Neural-network predictions:

[ML-r2SCAN and r2SCAN+rVV10] C₁₂H₁₀F₂HgN₂O₄ (P1̄, No. 2): sub-bandgap reflectance = 0.068
[ML-r2SCAN] IrNi₂Sc₃ (P4/mmm, No. 123): universal anisotropy factor AU = 0.063
[ML-r2SCAN] PtRhMg₂ (I4/mmm, No. 139): Debye temperature (ΘD) = 352 K
[ML-r2SCAN+rVV10] AuNO₄ (P6̄m2, No. 187): estimated SOC-corrected minimum direct gap = 2.03 eV
[ML-r2SCAN] Ga₉Mg₂Sr₃ (Immm, No. 71): plasma frequency along the direction where it is highest = 4.53 eV
[ML-r2SCAN] Cr₄Cs₂O₁₃ (Pc, No. 7): electron DOS mass mde = 16.3 m₀
[ML-r2SCAN] IrGeSi (P21/c): perceptual lightness L* = 69.0
[ML-r2SCAN] LiGdO₂ (Immm, No. 71): highest LO phonon frequency at Γ = 659 cm^-1